Approximate values from a learned model for possibly hypothetical materials (not first-principles results)

crystal & theory & interface energy [J/m²] \\
\hline
Nb contact on O-terminated diamond (111) & ML-r2SCAN & -5.68 \\